# Neural-network predictions for real and hypothetical materials

| Crystal | Symmetry | Case | Functional | Remark | Result |
|---|---|---|---|---|---|
| Nd2MoTe4O14 | P-1 | Si on Te's site | an ML model of the study of a defect (r2SCAN, against HSE06's band edges) | further charges may be stable | mid-gap defect formation energy in the most favourable chemical-potential limit 2.47 eV |
| ordered Mg₀.₅Cd₀.₅Te | Pmc2₁ | Sr_{Te}, under the most favorable growth conditions for the defect | ML-r2SCAN+rVV10 with HSE06 band edges | further charges may be stable | formation energy ΔEf with the Fermi level at the center of the bandgap 2.89 eV |
| Al₂BeN₄Si | Pna2₁ | Hᵢ | an ML model of the study of a defect (r2SCAN, against HSE06's band edges) | further charges may be stable | mid-gap defect formation energy in the most favourable chemical-potential limit 2.26 eV |
| ordered In₀.₂₅Al₀.₇₅Sb | P4̄3m | Ho_{In} | an ML model of the study of a defect (r2SCAN+rVV10, against HSE06's band edges) | further charges may be stable | mid-gap defect formation energy in the most favourable chemical-potential limit 2.03 eV |
| B₂NdO₆Sc | R3̄ | C_{B}, under the most favorable growth conditions for the defect | ML-r2SCAN with HSE06 band edges | further charges may be stable | formation energy ΔEf with the Fermi level at the center of the bandgap 1.38 eV |
| ordered MgSe₀.₂₅Te₀.₇₅ | P4̄3m | Se_{Mg}, under the most favorable growth conditions for the defect | ML-r2SCAN with HSE06 band edges | further charges may be stable | formation energy ΔEf with the Fermi level at the center of the bandgap 2.25 eV |
| La3Ga2AlO9 | P-3m1 | O vacancy, in the growth that favours it most | ML-r2SCAN with HSE06 band edges | further charges may be stable | formation energy ΔEf with the Fermi level at the center of the bandgap -0.02 eV |
| ordered CuIn₀.₅Al₀.₅S₂ | I4̄ | Al_{Cu}, under the most favorable growth conditions for the defect | ML-r2SCAN+rVV10 with HSE06 band edges | further charges may be stable | formation energy ΔEf with the Fermi level at the center of the bandgap 1.37 eV |
| Ba7CaIr2C2O16 | P-1 | Ca on Ba's site, in the growth that favours it most | ML-r2SCAN with HSE06 band edges | further charges may be stable | formation energy ΔEf with the Fermi level at the center of the bandgap 0.19 eV |
| N₃WY | C2/c | Zr_{Y}, under the most favorable growth conditions for the defect | ML-r2SCAN with HSE06 band edges | further charges may be stable | formation energy ΔEf with the Fermi level at the center of the bandgap -0.09 eV |
| ordered CdTe₀.₇₅Se₀.₂₅ | R3m | Ge_{Se}, under the most favorable growth conditions for the defect | ML-r2SCAN+rVV10 with HSE06 band edges | further charges may be stable | formation energy ΔEf with the Fermi level at the center of the bandgap 1.93 eV |
| P₁₀Si₇Sr | P1 | Hᵢ, under the most favorable growth conditions for the defect | ML-r2SCAN with HSE06 band edges | further charges may be stable | formation energy ΔEf with the Fermi level at the center of the bandgap 0.50 eV |